Estimated by a model fitted to DFT

ML-predicted r²SCAN+rVV10 gives a Cr2O3(01-12)/Si2N2O(110) junction an interface separation energy of 3.14 J m-2.
ML-predicted r²SCAN+rVV10 predicts that a body-centered cubic W(100)/Zr5Te4(110) junction has an interface separation energy of 2.64 J m-2.
ML-predicted r²SCAN+rVV10 gives a Pd3Te2(110)/Hf3AlN(021) junction an interface separation energy of 3.62 J m-2.
ML-predicted r²SCAN+rVV10 gives a KDyS2(10-14)/cubic GeTe(100) junction an interface separation energy of 0.71 J m-2.
ML-predicted r²SCAN+rVV10 gives a PtCoO2(0001)/TeO3(0001) junction (remark: this method failed a lab check: work of separation) an interface separation energy of 3.83 J m-2.
ML-predicted r²SCAN+rVV10 gives a TiSb2(110)/YCu5(10-10) junction an interface separation energy of 2.19 J m-2.
ML-predicted r²SCAN+rVV10 gives a HoHg(110)/YPtSb(110) junction (remark: this method failed a lab check: work of separation) an interface separation energy of 2.11 J m-2.
ML-predicted r²SCAN+rVV10 gives a PdCu3(111)/BaO2(001) junction (remark: this method failed a lab check: work of separation) an interface separation energy of 0.87 J m-2.
ML-predicted r²SCAN+rVV10 predicts that Pt(111)/Mo-ended Mo3Si(110) (remark: this method has passed no lab check, and failed one on pairs that react) has a work of interfacial separation per unit area of 5.02 J m-2.
ML-predicted r²SCAN+rVV10 predicts that a TiSe2(0001)/hexagonal NbN(10-10) junction has an interface separation energy of 0.5 J m-2.
ML-predicted r²SCAN+rVV10 predicts that Fm-3m CoSi2(110) on R-3c CaCO3(21-34) (remark: this method failed a lab check: work of separation) has an interface separation energy of 0.78 J m-2.
ML-predicted r²SCAN+rVV10 predicts that P42/mnm MoO2(101) on P63/mmc BaNiO3(10-10) (remark: this method failed a lab check: work of separation) has an interface separation energy of 1.27 J m-2.